To the reader: each result here is what a machine-learned model estimates the named functional would give, not a calculation or measurement. Some random noise has been added.

Result for the W(110)-on-V-ended V3Si(001) (A15 structure) interface carrying 10.3 atoms/nm² of N (remark: not checked against measurements), surrogate r2SCAN level, relaxed work of separation (impurity left on the energetically preferred surface): 3.8 J/m².
Within the surrogate r2SCAN approximation, the interfacial work of separation for CuPd(110) bonded to bixbyite-type In2O3(110) with 5.5 Cr atoms per square nanometre in between (remark: not checked against measurements) takes the value 2.5 J/m².
For H at an interstitial site at the Si(001) face beneath a layer of amorphous Sc0.8Y0.2O1.5 (remark: an idealized interface; a learned potential made the glass), we find the surrogate r2SCAN interfacial segregation energy (energy at the preferred interface site, taking the semiconductor interior as zero) to be -0.7 eV.
Surrogate HSE06 puts the binding energy (separated minus paired, all defects neutral) for Se substituting for S as a nearest neighbour of W at an interstitial site in bulk 2H-WS2 at about 0.0 eV.
Our surrogate HSE06 estimate of the defect-pair binding energy (all species neutral, positive for attraction) for θ-Al2O3 containing Pt on the Al sublattice and the Mo interstitial as nearest neighbours is 3.0 eV.
Within surrogate HSE06, the neutral-pair binding energy (positive when the pair is more stable than its separate neutral parts) for interstitial Mo in the first coordination shell of an interstitial H atom in AlAs comes to 1.49 eV.
For a complex of an extra Hf atom between lattice sites and Mo substituting for Ge at nearest-neighbour separation in germanium (remark: all defects neutral), we find the surrogate HSE06 defect-pair binding energy to be 1.83 eV.
